# Output of a DFT surrogate for known or invented materials

With ML-r²SCAN+rVV10, we obtain for tetragonal SrAu2S2 (space group I4_1/amd) an isotropic average of the lattice thermal conductivity tensor at 300 K without isotopic disorder (phonon Boltzmann equation, r2SCAN meta-GGA) of 1.71 W/mK.
Calculations on orthorhombic TlMg2AsS4 (space group Ama2) (temperature: 300) with ML-r2SCAN yield an isotropic average of the lattice thermal conductivity tensor at 300 K without isotopic disorder (phonon Boltzmann equation, r2SCAN meta-GGA) of 0.79 W/mK.
With ML-r²SCAN+rVV10, we obtain for hexagonal Mo2O3S (space group P-6m2) (temperature: 300) an isotropic average of the lattice thermal conductivity tensor at 300 K without isotopic disorder (phonon Boltzmann equation, r2SCAN meta-GGA) of 92 W/mK.
With ML-r²SCAN+U, we obtain for monoclinic Ti2GeO6 (space group C2/m) (at T = 300 K) an isotope-pure lattice thermal conductivity (LTC) of 8.1 W/mK.
Calculations on Ga3Ag3WSe6O21 (space group R-3m) (at 300 K) with ML-r2SCAN yield an isotope-pure lattice thermal conductivity (LTC) of 1.11 W/mK.
With ML-r²SCAN+rVV10, we obtain for rhombohedral SrMgS2 (space group R-3m) (at T = 300 K) an isotope-pure lattice thermal conductivity (LTC) of 4.5 W/mK.
With ML-r2SCAN, we obtain for tetragonal MgAl2GeN4 (space group I-42m) (at T = 300 K) an isotope-pure lattice thermal conductivity (LTC) of 104 W/mK.
Calculations on monoclinic K7NaNb8N16 (space group Cm) (temperature: 300) with ML-r2SCAN yield an isotropic average of the lattice thermal conductivity tensor at 300 K without isotopic disorder (phonon Boltzmann equation, r2SCAN meta-GGA) of 2.26 W/mK.
With ML-r²SCAN+rVV10, we obtain for rhombohedral KHoZnTe3 (space group R3m) (at T = 300 K) an isotope-pure lattice thermal conductivity (LTC) of 1.43 W/mK.
With ML-r²SCAN+U, we obtain for orthorhombic AlMn3(ZrO4)3 (space group Imma) (at T = 300 K) an isotope-pure lattice thermal conductivity (LTC) of 4.3 W/mK.
With ML-r²SCAN+rVV10, we obtain for monoclinic Cs2TaNiSe4 (space group C2/c) (at T = 300 K) an isotope-pure lattice thermal conductivity (LTC) of 0.51 W/mK.
With ML-r²SCAN+rVV10, we obtain for monoclinic Cu2PbSiTe2O2 (space group C2) (at T = 300 K) an isotope-pure lattice thermal conductivity (LTC) of 0.86 W/mK.
Calculations on tetragonal CuGaS2 (space group I4/mcm) (at T = 300 K) with ML-r²SCAN+rVV10 yield an isotope-pure lattice thermal conductivity (LTC) of 6.4 W/mK.
Calculations on BaCa2Y6O12 (space group P-6) (at 300 K) with ML-r2SCAN yield an isotope-pure lattice thermal conductivity (LTC) of 3.14 W/mK.
Calculations on Ca4Dy4AgCu2AuS6Se6 (space group Pm) (temperature: 300) with ML-r²SCAN+rVV10 yield an isotropic average of the lattice thermal conductivity tensor at 300 K without isotopic disorder (phonon Boltzmann equation, r2SCAN meta-GGA) of 0.79 W/mK.
Calculations on monoclinic Ba2MgAsP (space group C2/m) with ML-r²SCAN+rVV10 yield an isotropic average of the lattice thermal conductivity tensor at 300 K without isotopic disorder (phonon Boltzmann equation, r2SCAN meta-GGA) of 1.80 W/mK.